About these data: all values are estimated by a machine-learned model of the named method and are neither calculated nor measured. Some random noise has been added.

Modelling a defect pair in rhombohedral LaAlO3 with the Sb-on-O substitution next to substitutional Sr on the La site with estimated HSE06, one finds that the pair stabilization energy (energy saved by combining two neutral defects into a neutral complex) is about 0.75 eV.
If estimated HSE06 is used for Hf on the Zn sublattice and the In vacancy in adjacent positions in the crystalline InGaZnO4, with Ga and Zn ordered in rows lattice, the resulting neutral-state binding energy is 4.07 eV.
Density functional theory with estimated HSE06 puts the pair dissociation energy (energy needed to split the neutral pair into isolated neutral defects) for a single As atom replacing Ti immediately neighbouring the Ti vacancy in TiO2 (P42/mnm) at about 3.26 eV.
Turning to an interface holding a sheet density of 4.1e14 H atoms per cm² between Sr(111) and CuAl2-type W2B(101) (remark: this method has passed no lab check, and failed one on pairs that react), the estimated r2SCAN+rVV10 work of separation (relaxed, with the impurity staying on whichever surface gives the lower energy) amounts to about 2.4 J/m2.
The value we adopt for the estimated HSE06 defect-pair binding energy of one Au atom in an interstitial position as a nearest neighbour of Mn at a site normally held by Ge in SiGe, ordered as zinc blende (the real alloy is random) (remark: all defects neutral) is about 1.5 eV.
The predicted segregation energy (dopant energy at the best interface site minus that inside the semiconductor) for substitutional Bi on the Ge site at the interface of Ge(001) with an overlayer of LaZn5 (remark: an idealized interface), using estimated r2SCAN, is -1.6 eV.
In the case of the TiN(001)-on-tungsten carbide-type TaN(10-10) interface carrying O at an areal density of 7.1 nm^-2 (remark: this method has passed no lab check, and failed one on pairs that react), the work of adhesion (energy per area to part the interface into relaxed surfaces, leaving the impurity where the energy is lower) from estimated r2SCAN+rVV10 is 1.5 J/m2.
Estimated r2SCAN relaxed work of separation for Na(110)/Sn-ended 211 MAX-type Zr2SnC(0001) with 11.2 atoms of F per square nanometre between film and substrate (remark: not checked against measurements): 1.6 J/m2.
Based on estimated r2SCAN, the solute segregation energy (energy with the dopant at its preferred interface site less that with it in the semiconductor) for the Au_i defect at the plane of contact between NbGe2 (CrSi2 type) and Si(111) (remark: an idealized interface) is estimated at about -2.2 eV.
Property: binding energy (energy released when two neutral defects form a neutral pair); system: the nearest-neighbour pair of Ni substituting for Ge and substitutional Au on the Si site in SiGe (F-43m); estimated HSE06 value: 0.35 eV.
With the estimated r2SCAN+rVV10 functional, the work of separation after relaxation for In(101)/rhombohedral MoB2-type MoB2(10-14) with Ti at 0.90 monolayer coverage between film and substrate (remark: this method has passed no lab check, and failed one on pairs that react) works out to about 3.13 J/m².
Q: What is the estimated HSE06 binding energy (cost of moving the two defects far apart, all species neutral) for SiGe containing substitutional Au on the Ge site and the Cd-on-Ge substitution as nearest neighbours? A: 0.2 eV.
For a defect pair in HfO2 (Pca21) with substitutional Ti on the Hf site next to the Co interstitial, the estimated HSE06 binding energy (cost of moving the two defects far apart, all species neutral) is 2.2 eV.
